Estimates, from a fitted model

For each compound: ML-estimated band-gap energy [eV]; ML-estimated characteristic Debye temperature [K]
Sn2W0.3S0.7O5: 3.34 302
Fm-3m Sn0.8Ca0.2Se: 0.63 216
BaClO2Y: 5.43 331
NbRbSe2: 1.03 271
AsTeOs: 0.69 352
Fe2O2.3Se0.7: 1.32 369
Cu2MgSe4Sn: 1.18 238
Cd0.2Be0.8Se: 3.63 343
Ba2Nb4O15Sr3: 3.81 411
Cl2CuSSb: 1.72 228
P-3m1 BaMg2N2: 2.32 456
NaGaGeS4: 3.26 245
Sr0.37Pb0.63Se: 1.33 194
BiFe2HoSe6: 0.46 196
Ce2O5Sn: 2.66 377
P63mc Zn0.92Co0.08O: 3.29 421
FeTe0.98S0.02: 0.55 191
BaGeHgS4: 3.12 200
Al2Ga2Rb2Se2Te5: 1.81 165
CuZnP2Se7: 1.79 189
Gd3WBr3O6: 3.40 275
CeNa3NiSb3: 0.45 212
CsSnCl1.12Br1.88: 2.11 145
Cu3Fe14Lu3Pt3Se19: 0.50 229